Predictions of a model fitted to DFT (not calculations).

When Fe migration by the vacancy mechanism in Fe3Si [Pm-3m] (path: the easiest) is calculated with ML-r2SCAN on a learned potential's paths, the migration barrier is 1.01 eV.
We ran ML-DFT-r2SCAN on tetragonal AuPt2Mn [P4/mmm] and found that its estimated band gap is 0.00 eV.